Machine-learning estimates, not calculations

monoclinic Ta2O5 (100) grown on trigonal SrSb2O6 (10-11); ML-predicted r²SCAN+rVV10; ideal work of separation 1.3 J/m^2
I4/mmm NbGa3(001) on Fm-3m ZrO2(110); ML-predicted r²SCAN+rVV10 (remark: this method failed a lab check: work of separation); ideal work of separation 1.5 J/m^2
orthorhombic CoB (001) grown on orthorhombic Zn2SnO4 (101) [spinel (111)]; ML-predicted r²SCAN+rVV10 (remark: this method failed a lab check: work of separation); ideal work of separation 2.1 J/m^2
hexagonal SrAgP (10-14) grown on cubic KCl (100); ML-predicted r²SCAN+rVV10; ideal work of separation 0.4 J/m^2
CoAl (110)/CaTiO3 (100); ML-predicted r²SCAN+rVV10 (remark: this method failed a lab check: a work of adhesion's change between two substrates); ideal work of separation 1.1 J/m^2
trigonal Sb2Te (0001) grown on α2-Ti3Al (0001); ML-predicted r²SCAN+rVV10; ideal work of separation 1.8 J/m^2
NaCl-type ThGe (100) grown on hexagonal TaSi2 (0001); ML-predicted r²SCAN+rVV10; ideal work of separation 2.8 J/m^2
cubic ZrIr3 (111) grown on fcc Ag (100); ML-predicted r²SCAN+rVV10; ideal work of separation 2.9 J/m^2
P4/mmm MnAl(201) on R-3m B6O(01-12); ML-predicted r²SCAN+rVV10 (remark: this method failed a lab check: work of separation); ideal work of separation 2.9 J/m^2
Pb (111)/Li2O (111); ML-predicted r²SCAN+rVV10 (remark: this method failed a lab check: a work of adhesion's change between two substrates); ideal work of separation 0.4 J/m^2
TaN (10-11) (P-6m2) grown on sulvanite-type Cu3VSe4 (110); ML-predicted r²SCAN+rVV10 (remark: this method failed a lab check: work of separation); ideal work of separation 2.1 J/m^2
cubic LiCl (100) grown on tetragonal Bi2O2Te (112); ML-predicted r²SCAN+rVV10; ideal work of separation 0.3 J/m^2
tetragonal Pt3Ge (101) grown on B2 TbMg (110); ML-predicted r²SCAN+rVV10; ideal work of separation 3.6 J/m^2
B2 HoMg (100) grown on perovskite YScO3 (100); ML-predicted r²SCAN+rVV10 (remark: this method failed a lab check: work of separation); ideal work of separation 1.9 J/m^2
CsCl-type NdCd (111) grown on tetragonal MnGa (001); ML-predicted r²SCAN+rVV10; ideal work of separation 2.6 J/m^2
1:2 ordered perovskite Ba3MgNb2O9 (0001) grown on trigonal MgAl2C2 (0001); ML-predicted r²SCAN+rVV10; ideal work of separation 1.6 J/m^2